Predictions of a model fitted to DFT (not simulated directly).

BeSc2Se4 [Fd-3m, cubic], at T = 300 K by ML-r2SCAN+rVV10 => lattice thermal conductivity κ_pure of isotopically pure material 8.2 W/mK
SnSi3O8 [Cmmm], temperature: 300 by ML-r²SCAN => average lattice thermal conductivity κL at 300 K without isotope scattering (Boltzmann transport equation, r2SCAN) 29.9 W/mK
LiP2 [P2_1/c, monoclinic], at T = 300 K by ML-r²SCAN => lattice thermal conductivity κ_pure of isotopically pure material 2.69 W/mK
LiTl2AlCl6 [Fm-3m, cubic], temperature: 300 by ML-r2SCAN+rVV10 => average lattice thermal conductivity κL at 300 K without isotope scattering (Boltzmann transport equation, r2SCAN) 0.75 W/mK
Sn2SeS [Pmc21] by ML-r2SCAN+rVV10 => average lattice thermal conductivity κL at 300 K without isotope scattering (Boltzmann transport equation, r2SCAN) 1.92 W/mK
Ca3GeO4Cl2 [Pnma, orthorhombic], at T = 300 K by ML-r²SCAN => lattice thermal conductivity κ_pure of isotopically pure material 1.43 W/mK
CuZn2O3 [Fddd, orthorhombic] by ML-r²SCAN => average lattice thermal conductivity κL at 300 K without isotope scattering (Boltzmann transport equation, r2SCAN) 10.4 W/mK
HgAs2 [C2/c], at 300 K by ML-r2SCAN+rVV10 => lattice thermal conductivity κ_pure of isotopically pure material 1.76 W/mK
LaBSe3 [Pna2_1, orthorhombic], at T = 300 K by ML-r²SCAN => lattice thermal conductivity κ_pure of isotopically pure material 1.08 W/mK
MgZnO2 [Cm, monoclinic], at T = 300 K by ML-r²SCAN => lattice thermal conductivity κ_pure of isotopically pure material 34 W/mK
NaLaCoMoO6 [P2_1, monoclinic], at T = 300 K by ML-r2SCAN+U => lattice thermal conductivity κ_pure of isotopically pure material 2.90 W/mK
Li15TlTa16O48 [P-1, triclinic], at T = 300 K by ML-r²SCAN => lattice thermal conductivity κ_pure of isotopically pure material 2.55 W/mK
Cr2SnO8 [R3c] by ML-r2SCAN+rVV10 => average lattice thermal conductivity κL at 300 K without isotope scattering (Boltzmann transport equation, r2SCAN) 1.56 W/mK
copper aluminum oxide (CuAlO2) [R-3m, rhombohedral], at T = 300 K by ML-r²SCAN => lattice thermal conductivity κ_pure of isotopically pure material 62 W/mK
SiPS [Pnna, orthorhombic], at T = 300 K by ML-r2SCAN+rVV10 => lattice thermal conductivity κ_pure of isotopically pure material 13.1 W/mK
Sr3AsP2 [P-62m, hexagonal], at T = 300 K by ML-r²SCAN => lattice thermal conductivity κ_pure of isotopically pure material 3.9 W/mK
K2LaEuF8 [C2/m], at 300 K by ML-r²SCAN => lattice thermal conductivity κ_pure of isotopically pure material 1.74 W/mK
NpIn5Se7 [R-3, rhombohedral] by ML-r2SCAN+rVV10 => average lattice thermal conductivity κL at 300 K without isotope scattering (Boltzmann transport equation, r2SCAN) 0.68 W/mK
Cs7Ga2B7S24 [P-42m], at 300 K by ML-r²SCAN => lattice thermal conductivity κ_pure of isotopically pure material 0.49 W/mK
C10H13N5OS [C2, monoclinic] by ML-r²SCAN => average lattice thermal conductivity κL at 300 K without isotope scattering (Boltzmann transport equation, r2SCAN) 1.52 W/mK
silicon arsenide (SiAs) [P6_3mc, hexagonal], temperature: 300 by ML-r2SCAN+rVV10 => average lattice thermal conductivity κL at 300 K without isotope scattering (Boltzmann transport equation, r2SCAN) 56 W/mK
Ba5Nb4O15 [P-3c1], at 300 K by ML-r²SCAN => lattice thermal conductivity κ_pure of isotopically pure material 2.24 W/mK
In2AlSb3 [I-4m2, tetragonal] by ML-r2SCAN+rVV10 => average lattice thermal conductivity κL at 300 K without isotope scattering (Boltzmann transport equation, r2SCAN) 11.8 W/mK
CoHPO3·H2O [P1, triclinic], at T = 300 K by ML-r2SCAN+U => lattice thermal conductivity κ_pure of isotopically pure material 2.47 W/mK